# A fitted model's guesses for known or invented materials (not simulated directly)

crystal; symmetry; theory; bulk modulus [GPa]
BaNi3Se4; I-42m; ML-DFT-PBEsol; 65
intermetallic Ca₆Mg₄Zn₈Pt₃; Pmmm, No. 47; ML-DFT-r2SCAN; 53
strontium niobium oxide (Sr₃Nb₂O₇); I4/mmm, No. 139; ML-DFT-r2SCAN; 157
AuBaGaMgN₂; R3, No. 146; ML-DFT-r2SCAN; 80
intermetallic Ni₄Ga₄In; P3̄m1, No. 164; ML-DFT-r2SCAN; 134
Hf₃Mo₃NO₇; P1̄, No. 2; ML-DFT-r2SCAN; 198
lithium magnesium boride (LiMgB₄); P6/mmm, No. 191; ML-DFT-r2SCAN; 128
BiCdP₆Te₄Zr₁₂; P3, No. 143; ML-DFT-r2SCAN; 110